Li (110) coating on KCl (001); ML-r2SCAN+rVV10 (remark: this method failed a lab check); work of separation 0.22 J/m²
EuSi5N5 (space group C2/m), Eu and Si on each other's sites, charge: 0; ML-DFT (r2SCAN); energy to exchange two nearby atoms 4.26 eV
AgNbO3/BaxCa1−xSnO3 (x = 0.5) heterojunction, (001) orientation, at the in-plane lattice constant of BaTiO3; an ML model of a dielectric-dependent hybrid + spin-orbit coupling (remark: this method failed a lab check); electron barrier from the first layer into the second 0.55 eV
ScSn3Bi5 (space group No. 187); ML-r2SCAN+rVV10; energy of formation -0.06 eV/atom
MgZrN2 (space group I41/amd), Ni on Zr's site, in the growth that favours it most; ML-r2SCAN with HSE06 band edges (remark: further charges may be stable); formation energy with Fermi level in mid gap 3.51 eV
monolayer WSi2N4 on TiN(110); ML-r2SCAN+rVV10 with HSE06 band edges (remark: this method failed a lab check); electron barrier 0.11 eV
La2NiS (space group No. 35); ML-hybrid DFT (HSE06); estimated band gap 0.00 eV
BaSrCaLaTe3As (space group No. 160); ML-r2SCAN+rVV10 (remark: without LO-TO splitting); top optical phonon 187 cm-1
bismuth phosphate (BiPO4) (space group No. 11), hydrogen interstitial, Δμ at the growth limit of lowest defect ΔHf; ML-r2SCAN with HSE06 band edges (remark: further charges may be stable); formation energy with Fermi level in mid gap 0.77 eV
In3AlP4 (space group No. 215), cadmium atom occupying an aluminum lattice site; an ML model of the study of a defect (r2SCAN, against HSE06's band edges) (remark: further charges may be stable); defect's formation energy in mid-gap, under the growth that favours it 0.27 eV
CuNiV4O12 (space group No. 5); ML-r2SCAN+U; hole mass 12.6 m_e
ZrRuSi on F-terminated diamond(001); ML-r2SCAN with HSE06 band edges (remark: this method failed a lab check); electron barrier 0.62 eV